β-Al0.5In0.25Ga1.25O3/β-Al1.25In0.5Ga0.25O3 heterojunction on a (−201) β-Al0.25In0.5Ga1.25O3 substrate
functional: an ML model of a dielectric-dependent hybrid + SOC
remark: this method failed a lab check
E_v(β-Al0.5In0.25Ga1.25O3) - E_v(β-Al1.25In0.5Ga0.25O3): 0.2 eV

PbSnO3/NaSbO3 heterojunction on a (001) LSAT substrate
functional: an ML model of a dielectric-dependent hybrid + SOC
remark: this method failed a lab check
E_v(PbSnO3) - E_v(NaSbO3): 1.5 eV

PbHf0.25Sn0.75O3/CaHfO3 on KTa0.25Nb0.75O3(001)
functional: an ML model of a dielectric-dependent hybrid + SOC
remark: this method failed a lab check
E_v(PbHf0.25Sn0.75O3) - E_v(CaHfO3): 0.8 eV

YxBi1−xScO3 (x = 0.5)/KTaxNb1−xO3 (x = 0.25) heterojunction on a (001) SrTiO3 substrate
functional: an ML model of a dielectric-dependent hybrid + SOC
remark: this method failed a lab check
E_v(Y0.5Bi0.5ScO3) - E_v(KTa0.25Nb0.75O3): 1.1 eV

LaScO3/PbZrO3 on KTa0.75Nb0.25O3(001)
functional: an ML model of a dielectric-dependent hybrid + SOC
remark: this method failed a lab check
E_v(LaScO3) - E_v(PbZrO3): -0.8 eV

LaAlxIn1−xO3 (x = 0.5)/LaScO3 heterojunction on a (001) SrTiO3 substrate
functional: an ML model of a dielectric-dependent hybrid + SOC
remark: this method failed a lab check
E_v(LaAl0.5In0.5O3) - E_v(LaScO3): -0.2 eV

β-(AlxGa1−x)2O3 (x = 0.625)/β-(AlxGa1−x)2O3 (x = 0.25) heterojunction on a (−201) β-AlIn0.5Ga0.5O3 substrate
functional: an ML model of a dielectric-dependent hybrid + SOC
remark: this method failed a lab check
E_v(β-Al1.25Ga0.75O3) - E_v(β-Al0.5Ga1.5O3): -0.2 eV

PbZrxTi1−xO3 (x = 0.5)/PbZrxHf1−xO3 (x = 0.5) heterojunction on a (001) LaScO3 substrate
functional: an ML model of a dielectric-dependent hybrid + SOC
remark: this method failed a lab check
E_v(PbZr0.5Ti0.5O3) - E_v(PbZr0.5Hf0.5O3): 0.1 eV

LaxBi1−xInO3 (x = 0.5)/PbTiO3 heterojunction on a (001) BiScO3 substrate
functional: an ML model of a dielectric-dependent hybrid + SOC
remark: this method failed a lab check
E_v(La0.5Bi0.5InO3) - E_v(PbTiO3): -0.4 eV

BaHfxGe1−xO3 (x = 0.75)/BaSnxTi1−xO3 (x = 0.25) heterojunction on a (001) PbZrO3 substrate
functional: an ML model of a dielectric-dependent hybrid + SOC
remark: this method failed a lab check
E_v(BaHf0.75Ge0.25O3) - E_v(BaSn0.25Ti0.75O3): -0.4 eV

SrxPb1−xTiO3 (x = 0.5)/BiScO3 heterojunction on a (001) LaYO3 substrate
functional: an ML model of a dielectric-dependent hybrid + SOC
remark: this method failed a lab check
E_v(Sr0.5Pb0.5TiO3) - E_v(BiScO3): 0.3 eV

β-Al1.25Ga0.75O3/β-Al0.5Ga1.5O3 on β-Al0.25Ga1.75O3(010)
functional: an ML model of a dielectric-dependent hybrid + SOC
remark: this method failed a lab check
E_v(β-Al1.25Ga0.75O3) - E_v(β-Al0.5Ga1.5O3): -0.1 eV

KxAg1−xNbO3 (x = 0.5)/KTaO3 heterojunction on a (001) KTa0.5Nb0.5O3 substrate
functional: an ML model of a dielectric-dependent hybrid + SOC
remark: this method failed a lab check
E_v(K0.5Ag0.5NbO3) - E_v(KTaO3): 0.5 eV

β-(AlxGa1−x)2O3 (x = 0.375)/β-(InxGa1−x)2O3 (x = 0.125) heterojunction on a (001) β-Al0.5Ga1.5O3 substrate
functional: an ML model of a dielectric-dependent hybrid + SOC
remark: this method failed a lab check
E_v(β-Al0.75Ga1.25O3) - E_v(β-In0.25Ga1.75O3): -0.1 eV

SrZrxTi1−xO3 (x = 0.25)/KTaO3 heterojunction on a (001) SrTiO3 substrate
functional: an ML model of a dielectric-dependent hybrid + SOC
remark: this method failed a lab check
E_v(SrZr0.25Ti0.75O3) - E_v(KTaO3): 0.2 eV

β-Al0.5In0.25Ga1.25O3/β-AlxIn1−xGaO3 (x = 0.75) heterojunction on a (−201) β-Al0.5Ga1.5O3 substrate
functional: an ML model of a dielectric-dependent hybrid + SOC
remark: this method failed a lab check
E_v(β-Al0.5In0.25Ga1.25O3) - E_v(β-Al0.75In0.25GaO3): 0.1 eV

SrHfO3/Sr0.5Pb0.5Sn0.75Ti0.25O3 heterojunction on a (001) PrScO3 substrate
functional: an ML model of a dielectric-dependent hybrid + SOC
remark: this method failed a lab check
E_v(SrHfO3) - E_v(Sr0.5Pb0.5Sn0.75Ti0.25O3): -1.1 eV

SrxCa1−xTiO3 (x = 0.5)/Sr0.5Pb0.5Hf0.5Ti0.5O3 heterojunction on a (001) NaTa0.5Sb0.5O3 substrate
functional: an ML model of a dielectric-dependent hybrid + SOC
remark: this method failed a lab check
E_v(Sr0.5Ca0.5TiO3) - E_v(Sr0.5Pb0.5Hf0.5Ti0.5O3): -1.0 eV

NaNbO3/YLuO3 heterojunction on a (001) KTaO3 substrate
functional: an ML model of a dielectric-dependent hybrid + SOC
remark: this method failed a lab check
E_v(NaNbO3) - E_v(YLuO3): -0.3 eV

β-AlInxGa1−xO3 (x = 0.25)/β-Al1.25In0.5Ga0.25O3 heterojunction on a (001) β-Al0.5Ga1.5O3 substrate
functional: an ML model of a dielectric-dependent hybrid + SOC
remark: this method failed a lab check
E_v(β-AlIn0.25Ga0.75O3) - E_v(β-Al1.25In0.5Ga0.25O3): -0.1 eV

LaInO3/YLuO3 heterojunction on a (001) PbZr0.75Ti0.25O3 substrate
functional: an ML model of a dielectric-dependent hybrid + SOC
remark: this method failed a lab check
E_v(LaInO3) - E_v(YLuO3): -0.2 eV

β-(AlxGa1−x)2O3 (x = 0.75)/β-AlGaO3 heterojunction on a (010) β-Al1.25Ga0.75O3 substrate
functional: an ML model of a dielectric-dependent hybrid + SOC
remark: this method failed a lab check
E_v(β-Al1.5Ga0.5O3) - E_v(β-AlGaO3): -0.1 eV

KTaO3/Sr0.5Ca0.5Sn0.25Ti0.75O3 heterojunction on a (001) SrTiO3 substrate
functional: an ML model of a dielectric-dependent hybrid + SOC
remark: this method failed a lab check
E_v(KTaO3) - E_v(Sr0.5Ca0.5Sn0.25Ti0.75O3): -0.2 eV

BaZrxGe1−xO3 (x = 0.25)/PbHfxTi1−xO3 (x = 0.25) heterojunction on a (001) Sr0.5Pb0.5Hf0.5Sn0.5O3 substrate
functional: an ML model of a dielectric-dependent hybrid + SOC
remark: this method failed a lab check
E_v(BaZr0.25Ge0.75O3) - E_v(PbHf0.25Ti0.75O3): -0.9 eV

KTaxNb1−xO3 (x = 0.25)/PbTiO3 heterojunction on a (001) SrHf0.25Ti0.75O3 substrate
functional: an ML model of a dielectric-dependent hybrid + SOC
remark: this method failed a lab check
E_v(KTa0.25Nb0.75O3) - E_v(PbTiO3): -1.1 eV

NaNbO3/K0.5Na0.5NbO3 on SrTiO3(001)
functional: an ML model of a dielectric-dependent hybrid + SOC
remark: this method failed a lab check
E_v(NaNbO3) - E_v(K0.5Na0.5NbO3): -0.1 eV

β-Al0.25In0.25Ga1.5O3/β-(InxGa1−x)2O3 (x = 0.125) heterojunction on a (010) β-Al0.5Ga1.5O3 substrate
functional: an ML model of a dielectric-dependent hybrid + SOC
remark: this method failed a lab check
E_v(β-Al0.25In0.25Ga1.5O3) - E_v(β-In0.25Ga1.75O3): 0.0 eV

β-(AlxGa1−x)2O3 (x = 0.625)/β-(AlxIn1−x)2O3 (x = 0.75) heterojunction on a (−201) β-Al0.75Ga1.25O3 substrate
functional: an ML model of a dielectric-dependent hybrid + SOC
remark: this method failed a lab check
E_v(β-Al1.25Ga0.75O3) - E_v(β-Al1.5In0.5O3): -0.3 eV

BaxSr1−xZrO3 (x = 0.5)/BaxPb1−xHfO3 (x = 0.5) heterojunction on a (001) PbSnO3 substrate
functional: an ML model of a dielectric-dependent hybrid + SOC
remark: this method failed a lab check
E_v(Ba0.5Sr0.5ZrO3) - E_v(Ba0.5Pb0.5HfO3): -0.9 eV

β-Al1.25In0.5Ga0.25O3/β-(AlxGa1−x)2O3 (x = 0.625) heterojunction on a (010) β-Al0.25Ga1.75O3 substrate
functional: an ML model of a dielectric-dependent hybrid + SOC
remark: this method failed a lab check
E_v(β-Al1.25In0.5Ga0.25O3) - E_v(β-Al1.25Ga0.75O3): -0.1 eV

CaSnO3/KSbO3 heterojunction on a (001) BaTiO3 substrate
functional: an ML model of a dielectric-dependent hybrid + SOC
remark: this method failed a lab check
E_v(CaSnO3) - E_v(KSbO3): -0.4 eV

β-Ga2O3/β-Al1.25Ga0.75O3 on β-Al1.5Ga0.5O3(001)
functional: an ML model of a dielectric-dependent hybrid + SOC
remark: this method failed a lab check
E_v(β-Ga2O3) - E_v(β-Al1.25Ga0.75O3): 0.2 eV